Output of a DFT surrogate for real and hypothetical materials.

Calculations on CaLa4Ti2In4O16 (C2) with ML-DFT-r2SCAN yield an electron effective mass of 1.55 m₀.